Estimates from a network trained on simulations (not calculations):

film of antimony(0001) on yttrium orthovanadate (110) (zircon type)
functional: ML-r²SCAN+rVV10
remark: this method failed a lab check
work of separation: 0.26 J/m²

amorphous Si0.7Ti0.22Ta0.08O2.04
functional: ML-r²SCAN
remark: a learned potential made the glass
estimated gap with tail states: 3.61 eV